Estimates from a network trained on simulations for real and hypothetical materials (not simulated directly)

| Formula | Method | Segregation free energy at grain boundaries (ΔF_seg) [eV] |
|---|---|---|
| Re-doped Cu at 900 K | ML-r²SCAN | -0.26 |
| In-doped Ir at 900 K | ML-r²SCAN | -0.77 |